Output of a DFT surrogate for known or invented materials (not first-principles results).

Al2Ti4N3 (P-3m1); ML-DFT (r2SCAN); C_abs/V of a small sphere in water (400–700 nm) 17.2 μm²/μm³
Ca5YHfZn2Cu (P1); ML-DFT (r2SCAN); C_abs/V of a small sphere in water (400–700 nm) 36.1 μm²/μm³